Machine-learning estimates, not calculations

* zinc-blende ZnTe, Pd diffusing interstitially, charge state 0: ML-estimated r2SCAN migration barrier 0.37 eV
* anatase titania, Ni diffusing interstitially, charge state +3: ML-HSE06 migration barrier 0.88 eV
* zinc-blende ZnS, Zr diffusing interstitially, charge state +4: estimated HSE06 migration barrier 1.98 eV
* monoclinic zirconium dioxide, W diffusing interstitially, charge state +4: ML-estimated r2SCAN migration barrier 2.51 eV
* zircon-type ZrSiO4, Vac_O-mediated Se_O diffusion, charge state +2: ML-predicted r2SCAN migration barrier 2.78 eV
* rutile germania, Pd diffusing interstitially, charge state +1: ML-r2SCAN migration barrier 0.42 eV
* SrTiO3 in I4/mcm, As migration by the interstitial mechanism, tetragonal, charge +1: estimated r2SCAN migration barrier 0.98 eV
* SiO2 in P3221, N migration by the vacancy mechanism, α-quartz, on O's site, paired with a vacancy of O, charge +3: ML-HSE06 migration barrier 3.41 eV
* fluorite-type cobalt disilicide, Vac_Co-mediated Hf_Co diffusion: surrogate r2SCAN migration barrier 2.67 eV
* ordered zinc-blende SiGe, Cr diffusing interstitially, charge state -1: estimated r2SCAN migration barrier 0.85 eV
* zinc-blende cadmium telluride, Vac_Cd-mediated Zr_Cd diffusion, charge state -2: ML-estimated r2SCAN migration barrier 1.35 eV
* diamond-cubic carbon, Sb diffusing interstitially, charge state +3: ML-predicted HSE06 migration barrier 5.08 eV
* ordered zinc-blende InGaAs2, Mo diffusing interstitially, charge state +1: estimated r2SCAN migration barrier 0.66 eV
* diamond-cubic germanium, Vac_Ge-mediated Li_Ge diffusion, charge state -1: surrogate r2SCAN migration barrier 1.22 eV
* 3C-silicon carbide, Vac_Si-mediated Mn_Si diffusion, charge state +1: ML-r2SCAN migration barrier 5.9 eV
* β-gallium(III) oxide, B diffusing interstitially, charge state +1: surrogate r2SCAN migration barrier 1.27 eV
* zinc-blende indium(III) phosphide, S diffusing interstitially, charge state -2: ML-r2SCAN migration barrier 1.15 eV
* hexagonal lanthana, Vac_O-mediated P_O diffusion, charge state +3: surrogate r2SCAN migration barrier 1.28 eV
* YOF in R-3m, P migration by the interstitial mechanism, rhombohedral, charge +3: ML-predicted r2SCAN migration barrier 1.55 eV
* In2O3 in Ia-3, Ta migration by the interstitial mechanism, bixbyite, charge +2: ML-predicted r2SCAN migration barrier 1.86 eV
* rhombohedral LAO, Si diffusing interstitially, charge state +4: surrogate r2SCAN migration barrier 2.29 eV
* rutile stannic oxide, Fe diffusing interstitially, charge state +2: estimated HSE06 migration barrier 0.37 eV
* bixbyite scandia, Vac_Sc-mediated Mn_Sc diffusion, charge state -1: ML-estimated r2SCAN migration barrier 2.77 eV
* zinc-blende boron arsenide, Te diffusing interstitially, charge state +2: ML-predicted r2SCAN migration barrier 2.11 eV
* MgO in Fm-3m, Fe migration by the interstitial mechanism, rock-salt, charge +1: surrogate HSE06 migration barrier 0.22 eV
* garnet Y3Al5O12, Hf diffusing interstitially, charge state +4: ML-r2SCAN migration barrier 1.51 eV
* rock-salt tantalum monocarbide, Vac_Ta-mediated Fe_Ta diffusion: estimated r2SCAN migration barrier 4.62 eV
* MoS2 in P63/mmc, H migration by the interstitial mechanism, bulk 2H, charge -1: surrogate HSE06 migration barrier 0.74 eV
* zinc-blende ZnSe, In diffusing interstitially, charge state +3: ML-r2SCAN migration barrier 1.17 eV
* diamond-cubic silicon, Vac_Si-mediated N_Si diffusion, charge state +1: ML-r2SCAN migration barrier 2.77 eV
* bixbyite yttria, Vac_Y-mediated Sr_Y diffusion, charge state -4: ML-predicted r2SCAN migration barrier 2.62 eV
* monoclinic hafnia, Vac_Hf-mediated B_Hf diffusion, charge state -5: estimated HSE06 migration barrier 2.33 eV